Machine-learning estimates, not calculations

When a complex of Co on the Si sublattice and Fe at an interstitial site at nearest-neighbour separation in zinc-blende SiGe (an ordered alloy) is calculated with ML-HSE06, the energy gain upon Co_Si(-1) + Fe_i(0) → Co_Si–Fe_i(-1) is 0.36 eV.

When the Au_Si-K_i pair in diamond cubic Si (Fd-3m) is calculated with surrogate HSE06, the charge-neutral pair binding energy is 1.17 eV.

When substitutional Se on the O site in the first coordination shell of the Cl-on-O substitution in wurtzite ZnO (P63mc) is calculated with ML-predicted HSE06, the binding energy in the neutral charge state is -0.04 eV.

We ran ML-estimated HSE06 on an extra Ni atom between lattice sites in the first coordination shell of Sn on the Ga sublattice in wurtzite GaN (P63mc) and found that its Fermi-level-dependent binding energy at the conduction band's bottom is 0.05 eV.

When a Se dopant on an As site next to vanadium in an interstitial position in gallium monoarsenide is calculated with ML-estimated HSE06 hybrid DFT, the complex binding energy (Se_{As} (q = +1) + vanadium_{i} (q = +1) → (Se_{As}-vanadium_{i}) (q = +2), positive means attraction) is -0.21 eV.

We ran estimated HSE06 on Ca at a site normally held by Al with a single Fe atom replacing Al as its nearest neighbour in corundum (Al2O3) and found that its binding energy of the -1 complex is 0.24 eV.

We ran ML-HSE06 on As on O's site next to interstitial O in polar orthorhombic HfO2 and found that its binding energy of the neutral pair is 2.38 eV.

We ran estimated HSE06 on a complex of one P atom in place of a host In atom and Ti substituting for In at nearest-neighbour separation in cubic In2O3 and found that its fixed-charge binding energy (q = +3) is -0.13 eV.